These calculated values have been blurred a little, so none is exact

* rock-salt ZrN, vacancy-mediated Ag_Zr (V_Zr partner): approximate r2SCAN migration barrier (in all three dimensions) 3.54 eV
* rock-salt MgO, diffusing S interstitials in the +2 charge state: approximate r2SCAN migration barrier (within the (1 1 1) plane) 0.95 eV